Learned estimates of DFT results for materials that may not exist:

[an ML model of the study of a defect (r²SCAN, against HSE06's band edges)] Na15Mg4Al7Sn4O30 [C2, monoclinic], F_O defect (remark: further charges may be stable): ΔHf of the defect at EF = E_VBM + Eg/2 in its most favorable growth limit = 0.42 eV
[ML-r²SCAN+rVV10] K6MnHfTiO4F8 [C2/m, monoclinic]: formation enthalpy = -3.14 eV per atom